# Learned estimates of DFT results for real and hypothetical materials

When NiCaAs (I4$_{1}$md, no. 109) is calculated with ML-r2SCAN+rVV10 (remark: without LO-TO splitting), the maximum zone-center phonon frequency (no LO-TO splitting) is 279 cm-1. We ran ML-r2SCAN+rVV10 on amorphous 40.8Bi$_{2}$O$_{3}$·32.4SiO$_{2}$·26.8GeO$_{2}$ (remark: a learned potential made the glass) and found that its Young's modulus is 53 GPa. When Li dissolved in Pt at 550 K is calculated with ML-r²SCAN, the grain boundary segregation free energy is 0.0 eV. When Ta$_{3}$Fe$_{3}$Co$_{2}$Ge$_{3}$Rh$_{2}$ (R3m, no. 160) is calculated with ML-r²SCAN, the Drude plasma frequency is 1.6 eV.